# Neural-network predictions for possibly hypothetical materials (not calculations)

| Formula | Functional | Remark | Young's modulus E [GPa] |
|---|---|---|---|
| Se45Bi38Ge10As7 glass | ML-r2SCAN+rVV10 | a learned potential made the glass | 23.4 |